Estimated by a model fitted to DFT

a nickel monosilicide (001)/tin dioxide (110) stack was studied in surrogate r2SCAN+rVV10 (remark: this method failed a lab check: work of separation), where its work of separation per unit area equals 2.2 J/m^2.
Within surrogate r2SCAN+rVV10, a mercury polonide (110)/gadolinium orthogallate (100) stack (remark: this method failed a lab check: work of separation) is found to have a work of separation per unit area of 0.7 J/m^2.
a niobium-tin(100)/chromium dioxide (101) stack was studied in surrogate r2SCAN+rVV10, where its work of separation per unit area equals 3.9 J/m^2.
Within surrogate r2SCAN+rVV10, a Ti<sub>2</sub>AlC(0001)/AgLaOS(001) stack (remark: this method failed a lab check: work of separation) is found to have a work of separation per unit area of 3.2 J/m^2.
Within surrogate r2SCAN+rVV10, I-42d CuAlS2(101) on P-3m1 HfS2(0001) is found to have a work of separation per unit area of 0.2 J/m^2.
Within surrogate r2SCAN+rVV10, a calcium selenide (100)/magnesium aluminate (100) stack is found to have a work of separation per unit area of 1.4 J/m^2.
a Cu<sub>3</sub>Al(001)/Ni<sub>2</sub>In<sub>3</sub>(0001) stack was studied in surrogate r2SCAN+rVV10, where its work of separation per unit area equals 2.1 J/m^2.
Within surrogate r2SCAN+rVV10, a cubic lanthanum(100)/SrTiN<sub>2</sub>(001) stack (remark: this method failed a lab check: work of separation) is found to have a work of separation per unit area of 1.5 J/m^2.
an iron(110)/Cu<sub>3</sub>Sn(021) stack was studied in surrogate r2SCAN+rVV10, where its work of separation per unit area equals 3.2 J/m^2.
a titanium monosilicide (210)/actinium dihydride (111) stack was studied in surrogate r2SCAN+rVV10, where its work of separation per unit area equals 1.6 J/m^2.
Within surrogate r2SCAN+rVV10, a sodium lutetium sulfide (0001)/Ba<sub>2</sub>ZrS<sub>4</sub>(110) stack is found to have a work of separation per unit area of 0.3 J/m^2.
gold(001) on orthorhombic perovskite-type yttrium orthoaluminate (001) was studied in surrogate r2SCAN+rVV10 (remark: this method failed a lab check: a work of adhesion's change between two substrates), where its interface separation energy equals 1 J/m^2.